ML estimates for known or invented materials

an ML model of the study of adsorption in HSE06 (starting from r2SCAN's structures) predicts that the KCrSnO4 (001) surface (space group Pm) has a H adsorption energy (HSE06) of 0.49 eV.
ML-r2SCAN meta-GGA gives the SrY6ThON7 (101) surface (space group P4/mmm) an OH adsorption energy using the regularized-restored SCAN (r²SCAN) functional of -2.26 eV.
an ML model of the study of adsorption in HSE06+D4 (starting from r2SCAN+rVV10's structures) predicts that the Ba2HgTe3 (021) surface (space group Pnma) has an E_ads(S) from HSE06+D4 of 0.01 eV.
ML-r2SCAN meta-GGA gives the (01-12) surface of PdLuSn2 (space group P-3m1) a r²SCAN ΔE_ads(H) of -0.22 eV.
an ML model of the study of adsorption in HSE06+D4 (starting from r2SCAN's structures) predicts that the NiPoO3 (001) surface (space group Pnma) has an E_ads(H) from HSE06+D4 of 0.08 eV.
ML-r2SCAN meta-GGA gives the Sc3Ni2Rh (001) surface (space group P4/mmm) a r²SCAN ΔE_ads(H) of -0.87 eV.
an ML model of the study of adsorption in HSE06 (starting from r2SCAN+rVV10's structures) gives the LaMgIr6Ru2C2 (001) surface (space group P2/m) a S adsorption energy (HSE06) of -2.29 eV.
ML-RPBE gives the NiSn2As3 (001) surface (space group Cc) a ΔE_ads(CH3) at the RPBE level of 0.50 eV.